ML-r2SCAN+rVV10 predicts that the interface between Cu (111) and fluorite-structured CaF₂ (111) (remark: this method failed a lab check) has an interface separation energy of 0.4 J m⁻².
ML-r2SCAN+rVV10 predicts that the interface between Ga (010) and wurtzite-structured ZnO (112̄0) (remark: this method failed a lab check) has an interface separation energy of 1.3 J m⁻².
ML-r2SCAN+rVV10 gives Bi(0001) on Al2SiO5(101) (andalusite structure) (remark: this method failed a lab check) an interface separation energy of 0.3 J m⁻².
ML-r2SCAN+rVV10 gives the interface between Zn (0001) and C40-structured TaSi₂ (101̄1) (remark: this method failed a lab check) an interface separation energy of 2.0 J m⁻².
ML-r2SCAN+rVV10 predicts that the interface between Sb (0001) and C (001) (diamond type) (remark: this method failed a lab check) has an interface separation energy of 1.4 J m⁻².
ML-r2SCAN+rVV10 gives the interface between CoAl (110) and X1 oxyorthosilicate-structured La₂SiO₅ (100) (remark: this method failed a lab check) an interface separation energy of 1.1 J m⁻².
ML-r2SCAN+rVV10 predicts that the interface between Pt (111) and TiSi-ended Mn5Si3-structured Ti₅Si₃ (101̄1) (remark: this method failed a lab check) has an interface separation energy of 5.1 J m⁻².
ML-r2SCAN+rVV10 predicts that the interface between Mo (110) and molybdenum disilicide-structured WSi₂ (001) (remark: this method failed a lab check) has an interface separation energy of 4.7 J m⁻².